Machine-learning estimates, not calculations

When a hexagonal nickel nitride (10-11)/CrB-type nickel monoboride (010) junction is calculated with surrogate r2SCAN+rVV10, the ideal work of separation (W_sep) is 4.11 J/m2.
When a cubic zirconium dodecaboride (100)/cubic zinc sulfide (110) junction is calculated with surrogate r2SCAN+rVV10 (remark: this method failed a lab check: work of separation), the ideal work of separation (W_sep) is 1.15 J/m2.
We ran surrogate r2SCAN+rVV10 on a hexagonal Hf3Al3C5(0001)/CsCl-type TmTl(111) junction and found that its ideal work of separation (W_sep) is 2.39 J/m2.
When a trigonal platinum diselenide (0001)/cubic zinc sulfide (111)B junction is calculated with surrogate r2SCAN+rVV10 (remark: this method failed a lab check: work of separation), the ideal work of separation (W_sep) is 0.44 J/m2.
When Fm-3m Co2MnAl(111) on P63/mmc V2AlC(0001) is calculated with surrogate r2SCAN+rVV10, the ideal work of separation (W_sep) is 5.23 J/m2.
We ran surrogate r2SCAN+rVV10 on Pm-3m TiRu(100) on P63/mmc Ti2GaN(10-10) and found that its ideal work of separation (W_sep) is 2.64 J/m2.
We ran surrogate r2SCAN+rVV10 on the TiSi-terminated pentatitanium trisilicide (0001)–ruthenium(0001) interface (remark: this method has passed no lab check, and failed one on pairs that react) and found that its separation work is 5.32 J/m2.
We ran surrogate r2SCAN+rVV10 on a tetragonal V3B2(100)/monoclinic lithium orthotantalate (001) junction (remark: this method failed a lab check: work of separation) and found that its ideal work of separation (W_sep) is 2.33 J/m2.
When a hexagonal Pt2B(0001)/bcc cesium(110) junction is calculated with surrogate r2SCAN+rVV10, the ideal work of separation (W_sep) is 1.44 J/m2.
When P4/mbm YB4(110) on Pm-3m PbTiO3(100) is calculated with surrogate r2SCAN+rVV10 (remark: this method failed a lab check: work of separation), the ideal work of separation (W_sep) is 2.77 J/m2.
We ran surrogate r2SCAN+rVV10 on Ag(111) on ZrC(001) (rock salt structure) (remark: this method has passed no lab check, and failed one on pairs that react) and found that its separation work is 1.57 J/m2.
We ran surrogate r2SCAN+rVV10 on an orthorhombic Ag3Sn(100)/orthorhombic Na2PtO2(011) junction (remark: this method failed a lab check: work of separation) and found that its ideal work of separation (W_sep) is 0.67 J/m2.
When Pa-3 MgSe2(100) on P-4m2 InGaSb2(100) [zincblende (110)] is calculated with surrogate r2SCAN+rVV10, the ideal work of separation (W_sep) is 0.43 J/m2.
We ran surrogate r2SCAN+rVV10 on a fcc gold(110)/tetragonal zirconium trialuminide (001) junction and found that its ideal work of separation (W_sep) is 3.09 J/m2.
We ran surrogate r2SCAN+rVV10 on an orthorhombic Zr3AlN(021)/monoclinic Nb2Se(001) junction and found that its ideal work of separation (W_sep) is 2.31 J/m2.
We ran surrogate r2SCAN+rVV10 on a cubic zirconium nitride (100)/fluorite-type mercuric fluoride (111) junction (remark: this method failed a lab check: work of separation) and found that its ideal work of separation (W_sep) is 3.34 J/m2.
When a rhombohedral KLaO2(0001)/orthorhombic Sr2PdO3(001) junction is calculated with surrogate r2SCAN+rVV10, the ideal work of separation (W_sep) is 0.28 J/m2.
When the tantalum pentoxide (110)–palladium(001) interface is calculated with surrogate r2SCAN+rVV10 (remark: this method failed a lab check: a work of adhesion's change between two substrates), the separation work is 1.27 J/m2.
When a cubic indium antimonide (110)/cubic SiC2N4(100) junction is calculated with surrogate r2SCAN+rVV10, the ideal work of separation (W_sep) is 1.16 J/m2.
When Fm-3m LaSe(100) on Pm-3m MgAu(110) is calculated with surrogate r2SCAN+rVV10, the ideal work of separation (W_sep) is 1.17 J/m2.
When a rhombohedral rhodium trifluoride (01-12)/monoclinic magnesium metavanadate (001) junction is calculated with surrogate r2SCAN+rVV10, the ideal work of separation (W_sep) is 0.83 J/m2.
When an orthorhombic SrNbO3(101)/tetragonal zirconium trialuminide (001) junction is calculated with surrogate r2SCAN+rVV10, the ideal work of separation (W_sep) is 2.51 J/m2.
We ran surrogate r2SCAN+rVV10 on an orthorhombic titanium monosilicide (210)/bcc molybdenum(100) junction and found that its ideal work of separation (W_sep) is 4.06 J/m2.
We ran surrogate r2SCAN+rVV10 on an orthorhombic FeAl6(001)/loellingite iron diarsenide (010) junction (remark: this method failed a lab check: work of separation) and found that its ideal work of separation (W_sep) is 2.05 J/m2.
We ran surrogate r2SCAN+rVV10 on Cmcm ScGe2(010) on I41/amd Mo2N(101) and found that its ideal work of separation (W_sep) is 4.21 J/m2.
When I4/mmm Th2N2Te(103) on F-43m DyNiSb(110) is calculated with surrogate r2SCAN+rVV10, the ideal work of separation (W_sep) is 1.22 J/m2.
We ran surrogate r2SCAN+rVV10 on a CsCl-type HoHg(110)/tetragonal CuBSe2(103) junction (remark: this method failed a lab check: work of separation) and found that its ideal work of separation (W_sep) is 1.98 J/m2.
We ran surrogate r2SCAN+rVV10 on Fm-3m Pd(111) on I41/amd YSi2(001) and found that its ideal work of separation (W_sep) is 4 J/m2.
We ran surrogate r2SCAN+rVV10 on Fm-3m Co(100) on P4/nmm BaHBr(001) (remark: this method failed a lab check: work of separation) and found that its ideal work of separation (W_sep) is 0.46 J/m2.
When Fm-3m LaSe(100) on R3m ZrCl2(0001) is calculated with surrogate r2SCAN+rVV10 (remark: this method failed a lab check: work of separation), the ideal work of separation (W_sep) is 0.34 J/m2.
We ran surrogate r2SCAN+rVV10 on a B2 TbMg(111)/hexagonal La10Si8O3(10-10) junction and found that its ideal work of separation (W_sep) is 1.69 J/m2.
When I4/mcm Mo5Si3(110) on Cmc21 Zn2PN3(100) is calculated with surrogate r2SCAN+rVV10 (remark: this method failed a lab check: work of separation), the ideal work of separation (W_sep) is 1.94 J/m2.